About these data: all values are estimated by a machine-learned model of the named method and are neither calculated nor measured. Some random noise has been added.

The table lists the ML-estimated hybrid DFT (HSE06) attachment energy (one extra neutral interstitial joining a neutral cluster, positive if bound) for diamond cubic silicon containing an interstitial palladium atom attached to a vacancy with two Zn on neighbouring lattice sites as 2.54 eV.
Method: ML-estimated hybrid DFT (HSE06); property: binding energy (positive if they attract) (between neutral defects); structure: the Cl–La complex (Cl_i–La_Si) in elemental silicon; value: 2.5 eV.
Next is a Bi–Ag defect pair (Bi_Si–Ag_i) in silicon (Si), where ML-estimated hybrid DFT (HSE06) puts the Eb (neutral pair from neutral constituents, > 0 is attractive) at about 0.07 eV.
As for a single Bi3PV defect in diamond-cubic Ge (Fd-3m), the vacancy-dopant cluster binding energy (amount by which the neutral cluster lies below all its isolated neutral parts) with ML-estimated hybrid DFT (HSE06) comes out at about 6.5 eV.
Evaluating the E_bind (neutral pair from neutral constituents, isolated defects minus complex) for Sb on Ge's site next to Y on Ge's site in diamond-cubic Ge (Fd-3m) with ML-estimated hybrid DFT (HSE06) gives about 1.3 eV.
The table lists the ML-estimated hybrid DFT (HSE06) binding energy of the complex (positive = bound) for neutral defects for Pd on the Si site neighboring W on the Si site (Pd(Si)–W(Si)) in zinc-blende SiGe (No. 216, an ordered alloy) as about 0.66 eV.
Note on As on Si's site next to Te on Si's site in diamond cubic Si (Fd-3m): binding energy of the complex (neutral pair from neutral constituents, energy released on pairing) with ML-estimated hybrid DFT (HSE06) is 0.4 eV.
For the Ru_Ge–W_i center in zinc-blende Si0.5Ge0.5 (ordered arrangement of the alloy atoms), we find the ML-estimated hybrid DFT (HSE06) Eb (positive = bound) for neutral defects to be 1.6 eV.
ML-estimated hybrid DFT (HSE06) binding energy (positive if they attract) (between neutral defects) for Nb_i-V_Si in zinc-blende SiGe (an ordered alloy): 2.58 eV.
If ML-estimated hybrid DFT (HSE06) is used for the tantalum–cobalt complex (Ta$_{\mathrm{Ge}}$–Co$_{\mathrm{Ge}}$) in diamond-cubic germanium (#227), the resulting binding energy E$_b$ for neutral pair from neutral constituents (energy released on pairing) is 2.07 eV.
ML-estimated hybrid DFT (HSE06) predicts the interstitial binding energy (relative to the existing neutral cluster and a distant neutral interstitial, positive if bound) for chromium at an interstitial site trapped by a complex of one vacancy and one B on adjoining lattice sites in α-Ge to be 4.3 eV.
The ML-estimated hybrid DFT (HSE06) prediction for the interstitial trapping energy of diamond cubic silicon (Fd-3m, cubic) containing titanium at an interstitial site attached to a dopant-vacancy complex of composition As3V (remark: all defects neutral) is 1.67 eV.
As for an Al–Cl defect pair (Al_i–Cl_Si) in elemental silicon (Si), the E_bind (positive means attraction) for neutral pair from neutral constituents with ML-estimated hybrid DFT (HSE06) comes out at 3.1 eV.
The ML-estimated hybrid DFT (HSE06) data give the binding energy of the complex (neutral defects, positive if bound) for the Nb–Ba complex (Nb_{i}–Ba_{Ge}) in zinc blende Si0.5Ge0.5 (an ordered alloy) as about 2.8 eV.
